- Rb2As2Te5 (space group P-1, triclinic): ML-HSE06 estimated band gap 1.05 eV
- 1L MoSe2 supported on W (100): ML-r²SCAN+rVV10 unrelaxed work of separation 2.07 J/m²
- Al8V8Zn2Ag2W (space group C2/m, monoclinic): ML-PBEsol shear modulus 66 GPa
- TaMoN on GaAs(001): ML-r2SCAN interface energy 0.51 J/m²
- Mg6Ag2W (space group Immm, orthorhombic): ML-r2SCAN estimated band gap 0.00 eV
- ordered Li4Sn0.125Ge0.875 (space group P-31m, trigonal): ML-r²SCAN+rVV10 estimated band gap 0.00 eV
- niobium trisulfide (space group P2_1/c, monoclinic), hydrogen at an interstitial site: ML-HSE06 (remark: further charges may be stable) transition level above valence band (0/-1) 0.70 eV
- interface between ScPd and Cd2SeTe (001): ML-r2SCAN interface energy -0.36 J/m²